Rough figures, taken from calculations and perturbed at random

Calculations on the calcium-fluorine pair (Ca(Y)–F(O)) in cubic Y2O3 with approximate DFT-HSE06 (remark: a level of Ca_Y–F_O(-1) may be missing) yield a (-1/0) CTL above the VBM of 5.21 eV.
With approximate DFT-HSE06, we obtain for interstitial boron (B(i)) diffusion in α-quartz SiO2 (1- charge state) (remark: The r2SCAN search in the smaller supercell gave a path whose top lies 0.4 eV above this path's highest saddle in that same cell) a migration barrier for 3D percolation of 2.61 eV.